Surrogate-model predictions

ML-estimated r²SCAN+rVV10 run on CuAu(101) on LaInO3(001) (orthorhombic perovskite structure) (remark: this method failed a lab check: a work of adhesion's change between two substrates) finished: work of separation = 1.1 J/m²
ML-estimated r²SCAN+rVV10 run on WN (0001) deposited on β-W (110) finished: work of separation = 6.7 J/m²
ML-estimated r²SCAN+rVV10 run on TaC (100) deposited on Sr2NBr (10-11) (remark: this method failed a lab check: work of separation) finished: work of separation = 0.6 J/m²
ML-estimated r²SCAN+rVV10 run on Na (111) deposited on Mg (10-11) finished: work of separation = 0.7 J/m²
ML-estimated r²SCAN+rVV10 run on P4/mmm NbIr(100) on P21/c LaTaO4(100) (remark: this method failed a lab check: work of separation) finished: work of separation = 2.2 J/m²
ML-estimated r²SCAN+rVV10 run on VRh3 (110) deposited on Si (110) (remark: this method failed a lab check: work of separation) finished: work of separation = 5.2 J/m²
ML-estimated r²SCAN+rVV10 run on Ir (111) deposited on hexagonal GaN (10-10) (remark: this method failed a lab check: work of separation) finished: work of separation = 2.6 J/m²
ML-estimated r²SCAN+rVV10 run on cubic GeTe (111) deposited on rhombohedral Ga2O3 (0001) finished: work of separation = 0.9 J/m²
ML-estimated r²SCAN+rVV10 run on Fm-3m Cu(100) on Fm-3m HfO2(111) (remark: this method failed a lab check: work of separation) finished: work of separation = 1 J/m²
ML-estimated r²SCAN+rVV10 run on P63/mcm Ti5Si3(10-11) on Cmcm Pd3S(001) finished: work of separation = 4.4 J/m²
ML-estimated r²SCAN+rVV10 run on C2/m TaSb2(20-1) on I4/mcm Nb5Ge3(211) finished: work of separation = 2.2 J/m²
ML-estimated r²SCAN+rVV10 run on YPd3 (100) deposited on CdGeAs2 (100) (remark: this method failed a lab check: work of separation) finished: work of separation = 2.4 J/m²
ML-estimated r²SCAN+rVV10 run on Re-ended rhenium diboride-type ReB2 (0001)–Na (110) interface (remark: this method has passed no lab check, and failed one on pairs that react) finished: work of separation = 1.5 J/m²
ML-estimated r²SCAN+rVV10 run on MnIr (112) deposited on CaCN2 (01-12) (remark: this method failed a lab check: work of separation) finished: work of separation = 1.4 J/m²
ML-estimated r²SCAN+rVV10 run on Pm-3m TiRe(100) on Fm-3m NaF(100) (remark: this method failed a lab check: work of separation) finished: work of separation = 1.3 J/m²
ML-estimated r²SCAN+rVV10 run on NbSi2 (10-10) deposited on Nb (110) finished: work of separation = 5 J/m²
ML-estimated r²SCAN+rVV10 run on HoHg (100) deposited on Pd4Se (001) finished: work of separation = 4.4 J/m²
ML-estimated r²SCAN+rVV10 run on Fe3O4 (100) deposited on LiBr (100) (remark: this method failed a lab check: work of separation) finished: work of separation = 0.6 J/m²
ML-estimated r²SCAN+rVV10 run on α-W (100) deposited on TeO3 (01-12) (remark: this method failed a lab check: work of separation) finished: work of separation = 6.9 J/m²
ML-estimated r²SCAN+rVV10 run on bixbyite-type Y2O3 (110)–Cu (001) interface (remark: this method failed a lab check: a work of adhesion's change between two substrates) finished: work of separation = 1.2 J/m²
ML-estimated r²SCAN+rVV10 run on AlAs (110) deposited on ZnGeN2 (010) finished: work of separation = 1.7 J/m²
ML-estimated r²SCAN+rVV10 run on Sn (110) deposited on RbLuO2 (10-14) (remark: this method failed a lab check: work of separation) finished: work of separation = 0.5 J/m²
ML-estimated r²SCAN+rVV10 run on Ta4AlC3 (0001) deposited on FeB (110) finished: work of separation = 4.2 J/m²
ML-estimated r²SCAN+rVV10 run on Pt (111) deposited on Ni2In3 (0001) finished: work of separation = 3.2 J/m²
ML-estimated r²SCAN+rVV10 run on Ba2Nb5O9 (001) deposited on ScPd3 (100) finished: work of separation = 2 J/m²
ML-estimated r²SCAN+rVV10 run on Ir2Si (001) deposited on rhombohedral LaAlO3 (10-14) (remark: this method failed a lab check: work of separation) finished: work of separation = 1.8 J/m²
ML-estimated r²SCAN+rVV10 run on α-W (110) deposited on Li2AgSb (100) (remark: this method failed a lab check: work of separation) finished: work of separation = 2.3 J/m²
ML-estimated r²SCAN+rVV10 run on ZrRu (111) deposited on Rb2PtC2 (11-20) (remark: this method failed a lab check: work of separation) finished: work of separation = 1.4 J/m²
ML-estimated r²SCAN+rVV10 run on LaCd (111) deposited on MgF2 (101) (remark: this method failed a lab check: work of separation) finished: work of separation = 0.8 J/m²
ML-estimated r²SCAN+rVV10 run on Pnma ZrGe(110) on P-3m1 Sc2C(01-11) finished: work of separation = 2.2 J/m²
ML-estimated r²SCAN+rVV10 run on Pd(111) on Zr-ended SrZrO3(010) (orthorhombic perovskite structure) (remark: this method failed a lab check: a work of adhesion's change between two substrates) finished: work of separation = 1.4 J/m²
ML-estimated r²SCAN+rVV10 run on ZrTe (10-10) deposited on Ni3Sn4 (100) finished: work of separation = 1.4 J/m²